Estimated by a model fitted to DFT

Q: What does ML-estimated r²SCAN+rVV10 give for Li₂PdO₂ (001) on top of Cu₂GeS₃ (010)?
A: The ideal work of separation (W_sep) is 0.6 J/m^2.